Machine-learning estimates, not calculations

1. ZrTe (11-20) [P-6m2] grown on InTe (111) [Fm-3m]: ML-r2SCAN+rVV10 work of interfacial separation 1.2 J m⁻²
2. Co$_2$MnGa (110) [Fm-3m] grown on K$_3$P (10-10) [P6$_3$/mmc]: ML-r2SCAN+rVV10 (remark: this method failed a lab check: work of separation) work of interfacial separation 0.7 J m⁻²
3. BaCeO$_3$ (001) [Pnma] grown on TlI (001) [Cmcm]: ML-r2SCAN+rVV10 work of interfacial separation 0.8 J m⁻²
4. CaAg (010) [Cmcm] grown on Ti$_2$AlC (0001) [P6$_3$/mmc]: ML-r2SCAN+rVV10 work of interfacial separation 2.1 J m⁻²
5. Nb$_3$Pt (110) [Pm-3n] grown on GeTe (11-20) [R3m]: ML-r2SCAN+rVV10 (remark: this method failed a lab check: work of separation) work of interfacial separation 3.2 J m⁻²
6. Fe (110) [Im-3m] grown on GaTe (20-1) [C2/m]: ML-r2SCAN+rVV10 (remark: this method failed a lab check: work of separation) work of interfacial separation 1.1 J m⁻²
7. InSb (110) [F-43m] grown on MgBr$_2$ (0001) [P-3m1]: ML-r2SCAN+rVV10 work of interfacial separation 0.1 J m⁻²
8. Ir (100) [Fm-3m] grown on Ru$_2$Si (100) [Pnma]: ML-r2SCAN+rVV10 work of interfacial separation 5.7 J m⁻²
9. Ti$_8$C$_5$ (01-15) [R-3m] grown on WB$_2$ (0001) [P6$_3$/mmc]: ML-r2SCAN+rVV10 work of interfacial separation 4.4 J m⁻²
10. TiRe (100) [Pm-3m] grown on ThSe (100) [Fm-3m]: ML-r2SCAN+rVV10 work of interfacial separation 3 J m⁻²
11. P63mc GaN(10-10) on C2/m HgCdO2(100): ML-r2SCAN+rVV10 work of interfacial separation 1.1 J m⁻²
12. Na (110) deposited on B-terminated aluminium diboride-structured AlB$_2$ (0001): ML-r2SCAN+rVV10 (remark: this method has passed no lab check, and failed one on pairs that react) work of separation (WoS) 2 J m⁻²